crystal, symmetry, theory, predicted band gap E_g [eV]
Bi2Pb3S2Se4, R-3m, ML-HSE06+D3, 0.65
K2Gd2HfZrO8, Pm, ML-hybrid DFT (HSE06), 5.27
Pd2GeCu, Pmn21, ML-hybrid DFT (HSE06), 0.00
Cs2Zn(O2)2, Fddd, ML-hybrid DFT (HSE06), 3.88
PdRh6Mn, P4/mmm, ML-hybrid DFT (HSE06), 0.00
Ag4I3Cl, Cmm2, ML-hybrid DFT (HSE06), 2.32
C18H6Br2Cl6N, P-1, ML-hybrid DFT (HSE06), 1.28
Pt2NaF5, Cmcm, ML-hybrid DFT (HSE06), 2.14
K5AlO4F2, Amm2, ML-hybrid DFT (HSE06), 4.55
Ni2HfZrS6, P2/m, ML-HSE06 with spin-orbit coupling, 1.08
IrFe2Y3LaKS11, C2, ML-hybrid DFT (HSE06), 1.94
strontium sulphite, P21/m, ML-hybrid DFT (HSE06), 5.94
Ca4ScZnSi6Ir4, Cmm2, ML-hybrid DFT (HSE06), 0.00
LuSbI6, C2, ML-hybrid DFT (HSE06), 3.21
Ga4CoN5, Amm2, ML-hybrid DFT (HSE06), 1.73
PaUPuS6, P-3m1, ML-hybrid DFT (HSE06), 1.09
RhCu2O2F, Pnma, ML-hybrid DFT (HSE06), 2.07
Na3Nb4Cl7O7F, Cm, ML-hybrid DFT (HSE06), 0.73
Ba5S5H2FI, Pmn21, ML-GW (G₀W₀@r²SCAN), 4.56
NaB5H15, C2/c, ML-hybrid DFT (HSE06), 7.57
C30H24Cl6N4O8Zn2, P-1, ML-hybrid DFT (HSE06), 3.09
W13Ta3Rb3S32, P-6m2, ML-hybrid DFT (HSE06), 1.90
CuAg3F7, Cm, ML-hybrid DFT (HSE06), 0.50
Sn9PbO20, P2/c, ML-hybrid DFT (HSE06), 2.43
H12C16S5N6, P21/c, ML-hybrid DFT (HSE06), 2.30
NbBaKS4, P21/m, ML-hybrid DFT (HSE06), 3.12
Ge2Se5, I4/mcm, ML-hybrid DFT (HSE06), 1.50
GdCa3Sb3, P4/mmm, ML-hybrid DFT (HSE06), 0.03
CdMg3Se4, P-43m, ML-GW (G₀W₀@HSE06), 3.99
Cs2KUCl6, Fm-3m, ML-hybrid DFT (HSE06), 2.83
Cs5AlSi3AgBiAs6, P-1, ML-hybrid DFT (HSE06), 1.85
Mg4Ag3KH12, Im-3, ML-hybrid DFT (HSE06), 2.90